ML-r2SCAN+rVV10 gives GaAl2As3 (I-4m2) a F$_{vib}$(100 K) of 38.3 meV per atom.
ML-DFT (r2SCAN) gives PdSc$_3$Ge$_3$ (C2/m) a F$_{vib}$(100 K) of 28.5 meV per atom.
ML-r2SCAN+rVV10 predicts that SrB2O3(OH)2 (P31m) has a F$_{vib}$(100 K) of 146.4 meV per atom.
ML-DFT (r2SCAN) predicts that H2GaSbS4 (Pmn21) has a F$_{vib}$(100 K) of 78.5 meV per atom.
ML-DFT (r2SCAN) gives Zr$_4$Rb$_2$O$_9$ (P6$_3$/m) a F$_{vib}$(100 K) of 58.2 meV per atom.
ML-DFT (r2SCAN) gives BY$_3$P$_6$O$_{24}$ (R3) a F$_{vib}$(100 K) of 89.5 meV per atom.
ML-DFT (r2SCAN) predicts that Mo$_3$V$_5$ (Immm) has a F$_{vib}$(100 K) of 37.5 meV per atom.
ML-DFT (r2SCAN) gives SnCr$_8$Zn$_3$S$_{16}$ (R3m) a F$_{vib}$(100 K) of 41.7 meV per atom.
ML-r2SCAN+rVV10 gives In2Te2Se (Cc) a F$_{vib}$(100 K) of 10.8 meV per atom.
ML-DFT (r2SCAN) predicts that Cr$_2$Na$_2$O$_7$ (C2/m) has a F$_{vib}$(100 K) of 68.1 meV per atom.
ML-DFT (r2SCAN) predicts that B$_3$GaP$_4$ (P$\bar{4}$3m) has a F$_{vib}$(100 K) of 82.4 meV per atom.
ML-DFT (r2SCAN) gives Er$_3$Zn$_3$BiAsAu (Cmmm) a F$_{vib}$(100 K) of 13.0 meV per atom.
ML-DFT (r2SCAN) predicts that HoTeO$_3$F (Pnma) has a F$_{vib}$(100 K) of 53.7 meV per atom.
ML-r2SCAN+U gives VNiLaSr$_3$O$_8$ (Amm2) a F$_{vib}$(100 K) of 52.2 meV per atom.
ML-DFT (r2SCAN) gives Al$_{16}$Rh$_7$Mg$_6$ (Fm$\bar{3}$m) a F$_{vib}$(100 K) of 40.7 meV per atom.
ML-DFT (r2SCAN) predicts that TiZr$_{26}$O$_{54}$ (Fm$\bar{3}$m) has a F$_{vib}$(100 K) of 68.1 meV per atom.
ML-DFT (r2SCAN) gives Cr$_6$BaO$_{12}$ (P4/n) a F$_{vib}$(100 K) of 72.0 meV per atom.
ML-r2SCAN+rVV10 predicts that Cd$_3$Te$_2$Br$_2$ (I2$_1$3) has a F$_{vib}$(100 K) of 4.9 meV per atom.
ML-DFT (r2SCAN) gives SrAl5 (Cmcm) a F$_{vib}$(100 K) of 33.6 meV per atom.
ML-r2SCAN+rVV10 predicts that Sc4Bi3As (Cmmm) has a F$_{vib}$(100 K) of 20.5 meV per atom.
ML-DFT (r2SCAN) gives CuAgF$_6$ (R$\bar{3}$) a F$_{vib}$(100 K) of 50.0 meV per atom.
ML-r2SCAN+U gives Cr$_2$FeGaO$_6$ (R3) a F$_{vib}$(100 K) of 73.2 meV per atom.
ML-DFT (r2SCAN) gives Hf$_2$SiO$_6$ (C2/c) a F$_{vib}$(100 K) of 79.3 meV per atom.
ML-DFT (r2SCAN) gives Y$_4$Sb$_3$O (I$\bar{4}$2d) a F$_{vib}$(100 K) of 22.1 meV per atom.